# Values estimated by a neural network for possibly hypothetical materials

ML-r²SCAN shifted to the HSE06 gap run on LiNdSi₂O₆ (space group P2₁/c, monoclinic) finished: direct-transition absorption coefficient α(589 nm) = 0.0 per μm
ML-r²SCAN+U+rVV10 shifted to the HSE06 gap run on CsTlCoBr₄ (space group P2₁/m, monoclinic) finished: direct-transition absorption coefficient α(589 nm) = 0.0 per μm